Estimated by a model fitted to DFT

## monoclinic HfO2, single Li atom replacing Hf next to Sr substituting for Hf
surrogate HSE06 results
remark: shallow levels aren't counted
-3/-5 thermodynamic level (from VBM): 2.66 eV

## tetragonal GeO2, Li on Ge's site next to interstitial Li
ML-predicted HSE06 results
remark: shallow levels aren't counted
transition level above valence band (0/-1): 1 eV

## wurtzite AlN, nearest-neighbour configuration of Co at an interstitial site and an empty Al lattice site
ML-estimated HSE06 results
remark: shallow levels aren't counted
ε(-1/-2) referenced to the valence band edge: 3.05 eV

## diamond cubic Si in Fd-3m, carbon interstitial beside an Ag_Si substitution
ML-predicted HSE06 results
remark: shallow levels aren't counted
location of ε(-1/-2) above the valence band edge: 1.14 eV

## 2H-WS2 in P63/mmc, extra, interstitial Ni atom beside O substituting for S
surrogate HSE06 results
remark: shallow levels aren't counted
position of the +1/0 level above the VBM: 0.61 eV

## alpha-Ge, Au_Ge-Sb_Ge pair
ML-estimated HSE06 results
remark: shallow levels aren't counted
0/-1 ionization level above the VBM: 0.4 eV

## cubic BAs in F-43m, nearest-neighbour pair of Mo on the B sublattice and an extra H atom between lattice sites
ML-predicted HSE06 results
remark: shallow levels aren't counted
transition level above valence band (+2/+1): 0.58 eV

## rutile TiO2, S at an O site beside Cu on the Ti site
ML-HSE06 results
remark: shallow levels aren't counted
E(-2/-3) − E_VBM: 2.02 eV

## 2H-MoS2 in P63/mmc, B_Mo-F_S pair
ML-estimated HSE06 results
remark: shallow levels aren't counted
thermodynamic charge transition level (0/-1) from the valence band: 0.29 eV

## C-type Sc2O3, nearest-neighbor pair of substitutional Ge on the Sc sublattice and a Fe_Sc substitution
surrogate HSE06 results
remark: shallow levels aren't counted
+2/+1 level, VBM-referenced: 0.86 eV

## theta-Al2O3, nearest-neighbor pair of Sb in place of one Al atom and substitutional La on the Al sublattice
ML-predicted HSE06 results
remark: shallow levels aren't counted
transition level above valence band (0/-2): 6.09 eV

## β-Ga2O3 in C2/m, Na in place of one Ga atom paired with Se substituting for O
ML-HSE06 results
remark: shallow levels aren't counted
ε(0/-2) − E_V: 2.43 eV